In place of calculations or measurements, all entries below give a machine-learned model's estimate of what the named method would yield. Some random noise has been added.

This section concerns the Au(111)/rock salt-structured NbN(001) interface with P at an areal density of 12.2 nm^-2 (remark: not checked against measurements), whose relaxed work of separation (cost per unit area of detaching the film, with the impurity on the more favourable face) in ML-predicted r2SCAN is about 0.5 J/m2.
Estimated work of adhesion (energy per area to part the interface into relaxed surfaces, leaving the impurity where the energy is lower) for Os(0001) in contact with B-terminated aluminium diboride-structured TiB2(0001) across an interface containing N impurities at 5.4e14 cm⁻² (remark: this method has passed no lab check, and failed one on pairs that react) (ML-predicted r²SCAN+rVV10): 2.8 J/m2.
For the relaxed work of adhesion of Sn(100) on fluorite-structured CoSi2(111) with F at 0.50 monolayer coverage between them (remark: not checked against measurements), ML-predicted r2SCAN yields 0.6 J/m2.
The value we adopt for the ML-predicted r2SCAN film-substrate work of separation (including relaxation, with the impurity remaining on the surface where it is more stable) of TiN(001) on Mo-terminated CuAl2-structured Mo2B(001) with a sheet density of 9.8e14 S atoms per cm² where the two meet (remark: not checked against measurements) is 0.88 J/m2.
The ML-predicted r²SCAN+rVV10 prediction for the interfacial work of separation (both surfaces relaxed, impurity retained by the one that binds it more strongly) of the Sn(100)-on-FeB-structured TiSi(210) interface carrying H at an areal density of 12.4 nm^-2 (remark: this method has passed no lab check, and failed one on pairs that react) is 0.7 J/m2.
With ML-predicted r2SCAN, the interfacial work of separation for the Sn(100)/fluorite-structured CoSi2(111) boundary decorated with N at a coverage of 1/4 ML (remark: not checked against measurements) is about 1.2 J/m2.
We report the ML-predicted r2SCAN relaxed separation energy per unit area for orthorhombic perovskite-structured LaScO3(100) covered first with 7.7e14 atoms/cm² of Cl and then with W(110) (remark: not checked against measurements) as about 0.08 J/m2.
